Neural-network predictions (not simulated directly)

BaGa(BO3)F2 [P63/m], K on Ba's site
functional: ML-r2SCAN with HSE06 band edges
remark: further charges may be stable
acceptor ionization energy (0/−1): 1.50 eV

GeSeS [P21/c, monoclinic], F_{S}
functional: ML-HSE06 hybrid DFT
remark: further charges may be stable
acceptor ionization energy (0/−1): 1.47 eV

ScAlCO [P63mc, hexagonal], Zr_{Sc}
functional: ML-r2SCAN with HSE06 band edges
remark: further charges may be stable
acceptor ionization energy (0/−1): 2.17 eV

AgScGeSe3 [R3m], N on Sc's site
functional: ML-DD-RSH-CAM
remark: further charges may be stable
acceptor ionization energy (0/−1): 0.33 eV

CuMg2InS4 [I-42m, tetragonal], Li_{Mg}
functional: ML-r2SCAN with HSE06 band edges
remark: further charges may be stable
acceptor ionization energy (0/−1): 0.65 eV

SnP2 [Pbam, orthorhombic], Si_{P}
functional: ML-HSE06 hybrid DFT
remark: further charges may be stable
acceptor ionization energy (0/−1): 0.56 eV

Rb2ScSbSe4 [R-3m], Sb vacancy
functional: ML-DD-RSH-CAM
remark: further charges may be stable
acceptor ionization energy (0/−1): 0.16 eV

RbH2PO3 [P21/c, monoclinic], V_{Rb}
functional: ML-r2SCAN with HSE06 band edges
remark: further charges may be stable
acceptor ionization energy (0/−1): 2.21 eV

GaP [F-43m, cubic], Si_{P}
functional: ML-DD-RSH-CAM
remark: further charges may be stable
acceptor ionization energy (0/−1): 0.25 eV

Na3Sc2Ta3Se3S9 [Pnn2], N on S's site
functional: ML-HSE06 hybrid DFT
remark: further charges may be stable
acceptor ionization energy (0/−1): 0.15 eV

KTaTeO6 [P-31c, trigonal], V_{O}
functional: ML-r2SCAN with HSE06 band edges
remark: further charges may be stable
acceptor ionization energy (0/−1): 3.68 eV

Nd2Ge3O9 [P-1], Nd on O's site
functional: ML-r2SCAN with HSE06 band edges
remark: further charges may be stable; 4f levels left out
acceptor ionization energy (0/−1): 4.02 eV

AgBi(SO4)2 [R-3, rhombohedral], Pb_{Bi}
functional: ML-DD-RSH-CAM
remark: further charges may be stable
acceptor ionization energy (0/−1): 1.90 eV

CaSn2O4 [I41/a, tetragonal], N_{O}
functional: ML-HSE06 hybrid DFT
remark: further charges may be stable
acceptor ionization energy (0/−1): 0.88 eV

Y2O2S [P-3m1, trigonal], Zn_{Y}
functional: ML-r2SCAN with HSE06 band edges
remark: further charges may be stable
acceptor ionization energy (0/−1): 0.63 eV

BeGaAlGeN4 [I-4, tetragonal], N_{Ga}
functional: ML-DD-RSH-CAM
remark: further charges may be stable
acceptor ionization energy (0/−1): 3.16 eV

ordered Ga1.5Al0.5O3 [P-1, triclinic], Mn_{Ga}
functional: ML-HSE06 hybrid DFT
remark: further charges may be stable
acceptor ionization energy (0/−1): 2.98 eV

Cu2CdSiTe2Se2 [Fmm2, orthorhombic], P_{Si}
functional: ML-HSE06 hybrid DFT
remark: further charges may be stable
acceptor ionization energy (0/−1): 1.02 eV

Nb3Rh3WN2O19 [P1, triclinic], V_{O}
functional: ML-DD-RSH-CAM
remark: further charges may be stable
acceptor ionization energy (0/−1): 2.19 eV

ZnMoSO6 [P21212], C on S's site
functional: ML-r2SCAN+rVV10 with HSE06 band edges
remark: further charges may be stable
acceptor ionization energy (0/−1): 2.80 eV

Sn3P4 [P31c, trigonal], P_{Sn}
functional: ML-HSE06 hybrid DFT
remark: further charges may be stable
acceptor ionization energy (0/−1): 1.16 eV

Cd3In2Se6 [P3m1], Cd vacancy
functional: ML-HSE06 hybrid DFT
remark: further charges may be stable
acceptor ionization energy (0/−1): 0.41 eV

AgBiTe2 [R-3m, rhombohedral], vanadium at the Bi position
functional: ML-DD-RSH-CAM
remark: further charges may be stable
acceptor ionization energy (0/−1): 0.14 eV

Sc3GaO6 [R-3, rhombohedral], Mg_{Sc}
functional: ML-r2SCAN with HSE06 band edges
remark: further charges may be stable
acceptor ionization energy (0/−1): 1.04 eV

rhombohedral ordered CsRb<sub>1.5</sub>K<sub>0.5</sub>TaO<sub>4</sub> [R3, no. 146], K-on-Rb antisite
functional: ML-r2SCAN with HSE06 band edges
remark: further charges may be stable
acceptor ionization energy (0/−1): 5.23 eV

LuTaO4 [P2/c, monoclinic], W_{Ta}
functional: ML-r2SCAN with HSE06 band edges
remark: further charges may be stable
acceptor ionization energy (0/−1): 4.61 eV

CdWO3F2 [Cmcm, orthorhombic], V_{F}
functional: ML-DD-RSH-CAM
remark: further charges may be stable
acceptor ionization energy (0/−1): 6.64 eV

ZnCO3 [R-3c, rhombohedral], N_{O}
functional: ML-r2SCAN with HSE06 band edges
remark: further charges may be stable
acceptor ionization energy (0/−1): 2.56 eV

Rb2Li14Pb3O14 [Immm, orthorhombic], Cr_{Li}
functional: ML-r2SCAN with HSE06 band edges
remark: further charges may be stable
acceptor ionization energy (0/−1): 3.04 eV

CsLu2GaSe2S3 [Pna21], Cs on Se's site
functional: ML-HSE06 hybrid DFT
remark: further charges may be stable
acceptor ionization energy (0/−1): 2.26 eV

Ag3NbS4 [P-43m], Co on Nb's site
functional: ML-HSE06 hybrid DFT
remark: further charges may be stable
acceptor ionization energy (0/−1): 0.57 eV

BaAlGaTe4 [P-1, triclinic], V_{Te}
functional: ML-r2SCAN with HSE06 band edges
remark: further charges may be stable
acceptor ionization energy (0/−1): 1.59 eV